Properties predicted by machine learning for possibly hypothetical materials (not simulated directly):

Formula	Symmetry	Method	Static dielectric constant
AsGa$_3$Se$_3$	P$\bar{3}$c1	ML-r2SCAN meta-GGA	10.7
HfO$_5$PbSn	P$\bar{1}$	ML-r2SCAN meta-GGA	28.2
Cs4Bi2O5	Cmcm	ML-r2SCANh	9.9
ordered AgGaTe$_{0.5}$S$_{1.5}$	C2	ML-r2SCAN meta-GGA	10.1